Approximate values from a learned model for materials that may not exist (not calculations).

[ML-HSE06 hybrid DFT] MnMo2O5 in Pbcn: ion-clamped dielectric constant = 6.19
[ML-r2SCAN+rVV10 and PBEsol+U] AgFe2GaTe4 in I-42m: ion-clamped dielectric constant = 11.3